Estimates for ideal, clean interfaces

ML-estimated r2SCAN+rVV10 run on Mg(0001) on LiF(001) (rock salt structure) (remark: this method failed a lab check: a work of adhesion's change between two substrates) finished: work of separation = 0.22 J m⁻²
ML-estimated r2SCAN+rVV10 run on orthorhombic ZrGe2(001) deposited on cubic LuS(100) finished: work of separation = 1.78 J m⁻²